Machine-learning estimates, not calculations

Calculations on F-43m CdS(100) on F-43m CdSe(100) with ML-r²SCAN+rVV10 yield an ideal work of separation of 0.9 J/m2.
Calculations on Pm-3m MgAu(100) on Fd-3m YPt2(110) with ML-r²SCAN+rVV10 yield an ideal work of separation of 3 J/m2.
Calculations on the orthorhombic NiFe2O4(100) [spinel (110)]/cubic SrF2(110) interface with ML-r²SCAN+rVV10 yield an ideal work of separation of 1 J/m2.
With ML-r²SCAN+rVV10, we obtain for the Ag(001)/NaF(001) (rock salt type) interface (remark: this method failed a lab check: a work of adhesion's change between two substrates) an ideal work of separation of 0.4 J/m2.
Calculations on the cubic TiIr3(111)/hexagonal BeO(0001)B interface with ML-r²SCAN+rVV10 (remark: this method failed a lab check: work of separation) yield an ideal work of separation of 2 J/m2.
Calculations on the CaF2-type NiSi2(111)/tetragonal MnIr(112) interface with ML-r²SCAN+rVV10 yield an ideal work of separation of 3.6 J/m2.
Calculations on the cubic MgAg(111)/rhombohedral Bi2Se3(0001) interface with ML-r²SCAN+rVV10 (remark: this method failed a lab check: work of separation) yield an ideal work of separation of 1.3 J/m2.
With ML-r²SCAN+rVV10, we obtain for the hexagonal Ru2B3(10-10)/tetragonal GeO2(100) interface (remark: this method failed a lab check: work of separation) an ideal work of separation of 1.7 J/m2.
Calculations on the D019 Ti3Al(0001)/rhombohedral YOF(0001) interface with ML-r²SCAN+rVV10 (remark: this method failed a lab check: work of separation) yield an ideal work of separation of 0.8 J/m2.
With ML-r²SCAN+rVV10, we obtain for the Be(0001)/HfSi(210) (FeB type) interface (remark: this method has passed no lab check, and failed one on pairs that react) an ideal work of separation of 2.8 J/m2.
With ML-r²SCAN+rVV10, we obtain for the NaCl-type ThP(100)/rhombohedral Cs2O(0001) interface (remark: this method failed a lab check: work of separation) an ideal work of separation of 0.3 J/m2.
Calculations on the cubic Yb(111)/orthorhombic NiGe(101) interface with ML-r²SCAN+rVV10 yield an ideal work of separation of 2.7 J/m2.